Crystal, Space group, System, Method, Remark, Result
H22C11N8O5(1 1 0), #7, from the bulk band edges, ML-DFT-HSE06, -, ionization potential 6.40 eV
β-Al0.75In0.5Ga0.75O3/β-Al1.5Ga0.5O3 on β-Al0.5Ga1.5O3(001), -, -, an ML model of a dielectric-dependent hybrid+SOC, this method failed a lab check, electron barrier from the first layer into the second 1.31 eV
Mn3Cr2Te3Se8, C2/m, -, ML-DFT-HSE06, -, estimated band gap 0.00 eV
amorphous Sn44Ge29Si19Hf8 oxide, -, -, ML-r²SCAN+rVV10, a learned potential made the glass, Young's modulus 88 GPa
"InP/In0.1875Al0.1875Ga0.625As heterojunction, coherently strained to (001)-oriented InP", -, -, ML-HSE06+SOC, this method failed a lab check, hole barrier from the first layer into the second -0.45 eV
K6PtBi, #148, -, ML-DFT-r2SCAN, -, formation energy -0.23 eV per atom
Li2MgAlF7, #4, -, ML-r²SCAN+U, -, hole mass 15.7 m_e
Na6Tl2Sn8S9O3, #9, -, ML-DFT-r2SCAN, -, electronic permittivity by r2SCAN 6.44
SrBaSn, #62, tin interstitial, ML-r²SCAN with HSE06 band edges, further charges may be stable, transition level above valence band (0/-1) 0.38 eV
orthorhombic heptachromium tricarbide(0 0 1), -, -, "ML-BEEF-vdW, on RPBE's structures", -, adsorption energy of OH by BEEF-vdW -1.58 eV
Li7AmO6, #146, -, ML-DFT-HSE06, -, electronic permittivity 3.44
IrAlSe(1 0 0), #198, -, ML-r²SCAN+rVV10, -, ionization potential 4.99 eV
Mn dissolved in Ir at 550 K, -, -, ML-DFT-r2SCAN, -, free energy of segregation to grain boundaries -0.16 eV
amorphous Sn20.9Ga9.3Zn7.1O62.8, -, -, ML-r²SCAN+rVV10, a learned potential made the glass, Young's modulus 124 GPa
La2Tc2Se3O13, #62, -, ML-DFT-r2SCAN, -, static dielectric constant 12.3
Zr8Sc4Se3S9, #62, -, ML-DFT-r2SCAN, -, estimated band gap 0.00 eV
VPt12Zn3, #123, -, ML-DFT-r2SCAN, -, shear modulus 87 GPa
HoCu4Al8, #139, "Al–Cu exchange defect, charge: 0", ML-DFT-r2SCAN, -, energy to exchange two nearby atoms 0.50 eV
Ba2MgIn4Al3, #115, -, ML-DFT-r2SCAN, -, shear modulus 28.9 GPa
K3Nb2AsSe11, #9, -, ML-r²SCAN+rVV10, -, hole mass 5.0 m_e
AlSb(001) contacted by Ni3B, -, -, ML-DFT-r2SCAN, -, interface energy 0.70 J/m²
amorphous Si55Al41Ti4 oxynitride with 37% N, -, -, ML-DFT-r2SCAN, a learned potential made the glass, formation energy -2.24 eV/atom
"fcc Cu(100) covered by cubic NaBr(100), coincidence cell 3", -, -, ML-r²SCAN+rVV10, this method failed a lab check, work of separation 0.61 J/m²
Pb(111)/pseudobrookite-type Ta3N5(110) stack, -, -, ML-r²SCAN+rVV10 with HSE06 band edges, -, electron barrier 0.28 eV